At the ML-r²SCAN+rVV10 with HSE06 band edges level, Cl on Se's site in TeSe5 in C2 (remark: further charges may be stable) shows an E_CBM - E(−/0) of 0.39 eV.

According to ML-HSE, Ag on La's site in La3AgGeSe7 in P-62m (remark: further charges may be stable) has an E_CBM - E(−/0) of 1.76 eV.

At the ML-HSE level, the V_Ag defect in orthorhombic AgBaScSe3 in Cmcm, No. 63 (remark: further charges may be stable) shows an E_CBM - E(−/0) of 1.71 eV.

At the ML-DD-RSH-CAM level, the C_P defect in orthorhombic BaP10 in Cmc21, No. 36 (remark: further charges may be stable) shows an E_CBM - E(−/0) of 1.26 eV.